{"formula": "Zn2SnO4(001) [spinel (100)]/Si(100) interface, lattice match 2", "xc": "ML-r2SCAN+rVV10 with HSE06 band edges", "valence-band offset (film minus the substrate) [eV]": -2.38}
{"formula": "NbB on AlN(10-10)", "xc": "ML-r2SCAN with HSE06 band edges", "remark": "this method failed a lab check", "barrier height ΦBn [eV]": 2.63}
{"formula": "a-SiO2–Mg3Be interface", "xc": "ML-r²SCAN", "remark": "a learned potential made the glass", "unrelaxed work of separation [J m-2]": 1.23}
{"formula": "non-crystalline SiZrON (34.7 at.% Si, 2.6 at.% Zr, 38.9 at.% O and 23.8 at.% N)", "xc": "ML-r2SCAN+rVV10", "remark": "a learned potential made the glass", "formation energy per atom [eV atom⁻¹]": -2.18}
{"formula": "Ti(0001) in contact with B-terminated MgB2(0001)", "xc": "ML-r2SCAN+rVV10", "remark": "this method failed a lab check", "interfacial work of separation [J m-2]": 6.59}
{"formula": "non-crystalline tin zinc magnesium oxide (Sn0.5Zn0.34Mg0.16O1.5)", "xc": "ML-r²SCAN", "remark": "a learned potential made the glass", "dielectric constant κ (static)": 14.0}
{"formula": "InAl3N4", "sg": "P-43m", "case": "N on Al's site", "xc": "ML-r2SCAN with HSE06 band edges", "remark": "further charges may be stable", "acceptor ionization energy (0/−1) [eV]": 2.53}
{"formula": "CdH16O6P2Si4", "sg": "No. 15", "xc": "ML-r2SCAN+rVV10", "formation enthalpy [eV atom⁻¹]": -0.84}